Surrogate-model predictions for possibly hypothetical materials (not calculations).

We ran ML-r2SCAN on AsCuSc2 (Cmcm, no. 63) and found that its bulk modulus B_0 is 94 GPa.

We ran ML-r2SCAN+rVV10 on N16Sc5Ti15Zr2 (R-3m, no. 166) and found that its bulk modulus B_0 is 219 GPa.

We ran ML-r2SCAN on Ca2Al2Fe2Pt9Au5 (Pbcm) and found that its bulk modulus B_0 is 159 GPa.

When InPd9 (Cmmm, no. 65) is calculated with ML-r2SCAN, the bulk modulus B_0 is 176 GPa.

When C4Ga3Ge2Mo4Te2 (Cm, no. 8) is calculated with ML-r2SCAN, the bulk modulus B_0 is 75 GPa.

We ran ML-r2SCAN+rVV10 on Sc4SbTe3 (Cmmm) and found that its bulk modulus B_0 is 70 GPa.

We ran ML-r2SCAN on Au14CuSb (Fddd, no. 70) and found that its bulk modulus B_0 is 141 GPa.

When Ca2Ga4Mg3 (Cmce, no. 64) is calculated with ML-r2SCAN, the bulk modulus B_0 is 48.4 GPa.